Estimates from a network trained on simulations for possibly hypothetical materials

SrLaScO4 (space group I4mm)
functional: ML-r2SCAN
formation energy: -3.58 eV per atom

W5PtC4 (space group #187)
functional: ML-r2SCAN
estimated band gap: 0.00 eV

Ni3Ge2U3O16 (space group Cm)
functional: ML-r2SCAN+U
effective hole mass: 4.7 m0

Si0.6Zr0.4O1.71N0.19/Si heterojunction
functional: ML-r2SCAN with hybrid band edges
remark: a learned potential made the glass; this method failed a lab check
conduction band offset (Si0.6Zr0.4O1.71N0.19 relative to Si): 1.75 eV

HgMgTe2 (space group #160), interstitial magnesium (Mg(i)) diffusion, ion charge: 2, path: the easiest
functional: ML-HSE06 on a learned potential's paths
activation barrier for hopping: 0.65 eV

non-crystalline Ge0.27Si0.21As0.13Se0.3S0.09
functional: ML-HSE06
remark: a learned potential made the glass
estimated bandgap without tail states: 1.90 eV

Zr3TaV8 (space group #160)
functional: ML-r2SCAN
estimated band gap: 0.00 eV

Ga3Be on ZrO2
functional: ML-r2SCAN
remark: a learned potential made the glass; this method failed a lab check
effective work function: 3.88 eV